A fitted model's guesses for possibly hypothetical materials (not first-principles results).

## tetragonal AlGa<sub>2</sub>Zn<sub>9</sub> [P4/mmm]
ML-DFT-r2SCAN results
reflectance at the dip minimum: 72.3 %

## AsPdTe [Pna21]
ML-DFT-r2SCAN results
reflectance at the dip minimum: 50.1 %

## Mg16Mn8Al14Pt30Au [Pmmm]
ML-DFT-r2SCAN results
reflectance at the dip minimum: 47.8 %

## tetragonal ZnAg<sub>3</sub>Mg<sub>2</sub>Sb<sub>4</sub> [P-4m2]
ML-r2SCAN+rVV10 results
reflectance at the dip minimum: 42.3 %